zinc silicon diarsenide (ZnSiAs2) [I-42d]; ML-DFT (r2SCAN); zero point energy 40 meV/atom
Fe1 O10 Sn4 Sr1 [P2_12_12]; ML-r²SCAN+U; zero point energy 64 meV/atom